At the ML-r²SCAN level, amorphous Al65Mg30Ti5 oxide (remark: a learned potential made the glass) shows a formation energy of -3.05 eV/atom. At the ML-r2SCAN+D3 level, amorphous Ge60S31Te9 (remark: a learned potential made the glass) shows a formation energy of -0.05 eV/atom. At the ML-r2SCAN+D3 level, a-Se0.64Te0.2As0.16 (remark: a learned potential made the glass) shows a formation energy of 0.04 eV/atom. According to ML-r2SCAN+D3, a-Bi0.23Sb0.23Te0.22Se0.22Ge0.1 (remark: a learned potential made the glass) has a formation energy of -0.14 eV/atom. At the ML-r2SCAN+D3 level, a-Te0.74As0.16Ge0.1 (remark: a learned potential made the glass) shows a formation energy of 0.11 eV/atom. According to ML-r²SCAN, amorphous Al61Si30Sr9 oxynitride with 33% N (remark: a learned potential made the glass) has a formation energy of -2.42 eV/atom. According to ML-r²SCAN, a-Si0.87Sr0.13O1.87 (remark: a learned potential made the glass) has a formation energy of -2.97 eV/atom. At the ML-r²SCAN level, amorphous Si68V19Y13 oxide (remark: a learned potential made the glass) shows a formation energy of -2.95 eV/atom.